Properties predicted by machine learning for possibly hypothetical materials (not simulated directly):

- GaCrMoO6 (No. 166): ML-r2SCAN+U shifted to the HSE06 gap photon energy hν at the 10 per micron onset of direct absorption 3.23 eV
- Dy2Al2Cu8Si3Ni5 (No. 38): ML-r²SCAN total DOS at the Fermi energy 0.419 per eV per atom
- Na3La2InS6 (C2/m): ML-r2SCAN shifted to the HSE06 gap refractive index at 589 nm 2.41
- NaCrSeS (No. 160): ML-r²SCAN mh* (ab plane) 1.98 m0
- Ba2La3Nb4In2Pd3 (P4/mmm): ML-r²SCAN abs. cross section per particle volume (small sphere in water, 700–1350 nm) 4.97 μm²/μm³
- Na5GeP3 (No. 62): ML-r2SCAN+rVV10 splitting between the lowest and second-lowest conduction bands 0.01 eV
- PrAs4Si2 (No. 65): ML-r²SCAN bare conduction-electron plasma energy Ep 4.33 eV
- HfMoNiB2 (No. 44): ML-r²SCAN highest spin moment in any atom-centred sphere 0.28 μB
- hexagonal Hf3Al3C5 (0001) contact to wurtz-stannite Cu2CdSiSe4 (110): ML-r2SCAN+rVV10 with HSE06 band edges (remark: this method failed a lab check) hole barrier height 1.18 eV
- Ti4MoRh3 (I4/mmm): ML-r²SCAN imaginary dielectric function ε2 (interband only) at 2 eV 36.1
- Mg2NbZn3Co2 (No. 156): ML-r²SCAN theoretical density 6.26 g cm⁻³
- Ca2ZnMoO6 (No. 11): ML-r2SCAN+U shifted to the HSE06 gap reciprocal dispersive power 13.9